Surrogate-model predictions

Ag3PS4(010) (Pmn2_1) on Ag3AsS4(010) (Pmn2_1) by ML-estimated r2SCAN+rVV10 -> separation work 0.62 J/m²
BiVO4(010) (C2/c) on InTaO4(110) (P2/c) by ML-estimated r2SCAN+rVV10 -> separation work 0.91 J/m²
VTc(100) (Pm-3m) on SrGa4(103) (I4/mmm) by ML-estimated r2SCAN+rVV10 -> separation work 3.49 J/m²
Cu3Au(110) (Pm-3m) on MgSc2S4(110) (Fd-3m) by ML-estimated r2SCAN+rVV10 (remark: this method failed a lab check: work of separation) -> separation work 1.31 J/m²
CuSe2(010) (Pnnm) on Nb2O5(100) (C2/c) by ML-estimated r2SCAN+rVV10 (remark: this method failed a lab check: work of separation) -> separation work 0.43 J/m²
CaSnO3(01-12) (R-3) on Na2O(110) (Fm-3m) by ML-estimated r2SCAN+rVV10 -> separation work 1.44 J/m²
TbAs(100) (Fm-3m) on WS2(0001) (P6_3/mmc) by ML-estimated r2SCAN+rVV10 (remark: this method failed a lab check: work of separation) -> separation work 0.42 J/m²
Ag3Sn(100) (Pmmn) on CdS(110) (F-43m) by ML-estimated r2SCAN+rVV10 (remark: this method failed a lab check: work of separation) -> separation work 0.75 J/m²
MgAl2Se4(0001) (R-3m) on Bi2O2Se(101) (I4/mmm) by ML-estimated r2SCAN+rVV10 -> separation work 0.27 J/m²
Fe(111) (Im-3m) on Rh(100) (Fm-3m) by ML-estimated r2SCAN+rVV10 -> separation work 4.58 J/m²
V(110)/Y2Si2O7(111) (thortveitite structure) stack by ML-estimated r2SCAN+rVV10 (remark: this method failed a lab check: a work of adhesion's change between two substrates) -> ideal work of separation (W_sep) 1.81 J/m²
NbP(001) (I4_1md) on BaHI(001) (P4/nmm) by ML-estimated r2SCAN+rVV10 (remark: this method failed a lab check: work of separation) -> separation work 1.05 J/m²
P21/c Pt5Se4(001) on P-6m2 WC(10-10) by ML-estimated r2SCAN+rVV10 -> separation work 1.68 J/m²
P-4m2 InGaSb2(100) [zincblende (110)] on Pmn21 AgCd2GaS4(100) by ML-estimated r2SCAN+rVV10 -> separation work 0.55 J/m²
HfN(100) (Fm-3m) on Y2C(0001) (R-3m) by ML-estimated r2SCAN+rVV10 -> separation work 1.82 J/m²
Hf3AlN(010) (Cmcm) on Pd(110) (Fm-3m) by ML-estimated r2SCAN+rVV10 -> separation work 5.61 J/m²
FeAl6(100) (Cmcm) on BP(110) (F-43m) by ML-estimated r2SCAN+rVV10 (remark: this method failed a lab check: work of separation) -> separation work 1.87 J/m²
Cu3Au(111)/Ta-ended Ta2AlC(0001) (211 MAX structure) stack by ML-estimated r2SCAN+rVV10 (remark: this method has passed no lab check, and failed one on pairs that react) -> ideal work of separation (W_sep) 4.14 J/m²
NaTmS2(10-14) (R-3m) on InS(100) (Pnnm) by ML-estimated r2SCAN+rVV10 -> separation work 0.42 J/m²
R-3m RbErO2(0001) on P-3m1 Nd2O3(01-11) by ML-estimated r2SCAN+rVV10 -> separation work 0.24 J/m²
Ba3P4(010) (Fdd2) on CaPtO3(010) (Cmcm) by ML-estimated r2SCAN+rVV10 -> separation work 2.75 J/m²
KBr(110) (Fm-3m) on CaF2(110) (Fm-3m) by ML-estimated r2SCAN+rVV10 -> separation work 0.46 J/m²
Nb3Se4(11-20) (P6_3/m) on YZn(100) (Pm-3m) by ML-estimated r2SCAN+rVV10 -> separation work 2.11 J/m²
MgH2(100) (P4_2/mnm) on ThSe2(101) (Pnma) by ML-estimated r2SCAN+rVV10 -> separation work 0.74 J/m²